| compound | method | remark | result |
|---|---|---|---|
| InGaP (In fraction 0.125)/InAlAs (In fraction 0.5) heterostructure, coherently strained to (001)-oriented GaP | ML-HSE06+SOC | this method failed a lab check | band offset CBM(In0.5Al0.5As) − CBM(In0.125Ga0.875P) -0.41 eV |
| InAlSb (In fraction 0.1875)/InSb heterostructure, coherently strained to (001)-oriented In0.875Al0.125Sb | ML-HSE06+SOC | this method failed a lab check | band offset CBM(InSb) − CBM(In0.1875Al0.8125Sb) -0.71 eV |